Estimates for ideal, clean interfaces

formula	method	remark	result
TiAl(101) on top of BaO-terminated BaTiO3(001)	ML-r²SCAN+rVV10	this method failed a lab check: a work of adhesion's change between two substrates	interface separation energy 0.63 J/m^2
cubic AgBr(100)/monoclinic Bi2In4S9(100) stack	ML-r²SCAN+rVV10	-	work of separation per unit area 0.38 J/m^2
orthorhombic Ru2Si(100)/rhombohedral Ni3C(11-23) stack	ML-r²SCAN+rVV10	-	work of separation per unit area 4.46 J/m^2
monoclinic TaSe3(10-1)/cubic Ir(111) stack	ML-r²SCAN+rVV10	-	work of separation per unit area 1.11 J/m^2
I41/amd Mo2N(001) on Im-3m Fe(100)	ML-r²SCAN+rVV10	-	work of separation per unit area 3.56 J/m^2
In(101) on top of KCl(110)	ML-r²SCAN+rVV10	this method failed a lab check: a work of adhesion's change between two substrates	interface separation energy 0.34 J/m^2
Fm-3m NiSi2(110) on R-3c NdAlO3(11-20)	ML-r²SCAN+rVV10	this method failed a lab check: work of separation	work of separation per unit area 1.39 J/m^2
cubic FeRh(100)/cubic YB12(110) stack	ML-r²SCAN+rVV10	-	work of separation per unit area 5.04 J/m^2
tetragonal FePt(100)/tetragonal Pd4Se(100) stack	ML-r²SCAN+rVV10	-	work of separation per unit area 3.63 J/m^2
P21/m TaSe3(001) on Im-3m Fe(111)	ML-r²SCAN+rVV10	-	work of separation per unit area 2.3 J/m^2
Pm-3m HoHg(110) on F-43m TaRuSb(110)	ML-r²SCAN+rVV10	this method failed a lab check: work of separation	work of separation per unit area 2.79 J/m^2
rhombohedral SrSn2As2(0001)/cubic Mg3NF3(100) stack	ML-r²SCAN+rVV10	this method failed a lab check: work of separation	work of separation per unit area 0.29 J/m^2